Approximate values from a learned model.

[ML-hybrid DFT (HSE06)] amorphous La54Si46 oxide (remark: a learned potential made the glass): estimated Eg (with band tails) = 5.64 eV